ML-RPBE gives the (02-21) surface of La2SmNbSO6 (space group R-3) an energy of oxygen adsorption with the revised Perdew–Burke–Ernzerhof (RPBE) functional of 0.97 eV.